# Predictions of a model fitted to DFT for possibly hypothetical materials (not first-principles results)

[ML-r²SCAN+rVV10 on a learned potential's paths] Sm3CoAlS7 in P63, Al migration by the vacancy mechanism, charge: 2, path: the easiest: migration barrier = 1.36 eV
[ML-r²SCAN+rVV10 on a learned potential's paths] KAgHfTe₃ in P2₁/m, Te vacancy (Vac_Te) diffusion, ion charge: -2, path: the easiest: migration barrier = 1.06 eV
[ML-r²SCAN on a learned potential's paths] Rb₂Bi₂(TeO₃)₃F₂ in Cm, Rb vacancy (Vac_Rb) diffusion, ion charge: 1, path: the easiest: migration barrier = 0.95 eV
[ML-r²SCAN on a learned potential's paths] Gd₂Bi₁₄Se₃O₂₁ in P2/m, Bi vacancy (Vac_Bi) diffusion, ion charge: 3, path: the easiest: migration barrier = 1.37 eV
[ML-r²SCAN+rVV10 on a learned potential's paths] Sc₄C₂SbS in P6̄m2, S interstitial migration, path: the easiest: migration barrier = 1.02 eV
[ML-r²SCAN on a learned potential's paths] Sr₅NbP₅ in Pbcm, Sr interstitial migration, ion charge: 2, path: the easiest: migration barrier = 0.50 eV
[ML-r²SCAN on a learned potential's paths] Na₃USnS₅ in P1, U interstitial migration, ion charge: 1, path: the easiest: migration barrier = 1.17 eV
[ML-HSE06 on a learned potential's paths] RbScGeS₃ in P2₁/m, Ge interstitial migration, ion charge: 1, path: the easiest: migration barrier = 0.52 eV
[ML-HSE06 on a learned potential's paths] RbCa3FeNb3O13 in P21, Fe migration by the vacancy mechanism, charge: 3, path: the easiest: migration barrier = 1.95 eV
[ML-HSE06 on a learned potential's paths] GaS in P2/m, S interstitial migration, path: the easiest: migration barrier = 0.76 eV
[ML-r²SCAN on a learned potential's paths] Mn2CrSi in Fm-3m, Mn migration by the vacancy mechanism, path: the easiest: migration barrier = 0.83 eV
[ML-r²SCAN on a learned potential's paths] tetragonal Rh₂CoSb, Rh vacancy (Vac_Rh) diffusion, path: the easiest: migration barrier = 2.16 eV
[ML-r²SCAN+rVV10 on a learned potential's paths] Ca₂SiSe₄ in P3₁21, Si interstitial migration, ion charge: 1, path: the easiest: migration barrier = 0.58 eV
[ML-HSE06 on a learned potential's paths] Si₂BSb in I4̄2d, Sb interstitial migration, path: the easiest: migration barrier = 0.74 eV
[ML-r²SCAN on a learned potential's paths] Lu3Zn3In2FeO12 in R3m, O migration by the vacancy mechanism, charge: -2, path: the easiest: migration barrier = 1.14 eV
[ML-r²SCAN on a learned potential's paths] SrLa2O4 in Pnma, Sr migration by the vacancy mechanism, charge: 2, path: the easiest: migration barrier = 0.84 eV